Output of a DFT surrogate for possibly hypothetical materials:

ML-r2SCAN meta-GGA run on Y₃SiC (space group Pm3̄m, No. 221), neutral Y monovacancy (VY), yttrium-rich environment finished: unrelaxed formation energy = 3.11 eV
ML-r2SCAN meta-GGA run on SrLaAlS₄ (space group P2₁/m, No. 11) finished: elastic constant (C12) = 23 GPa
ML-r2SCAN meta-GGA run on ZnGa₄Sb₄Se (space group R3m, No. 160) finished: largest longitudinal e = 0.24 C/m²
ML-r2SCAN meta-GGA run on LiBiSCl₂ (space group Cmcm, No. 63) finished: highest phonon frequency = 401 cm-1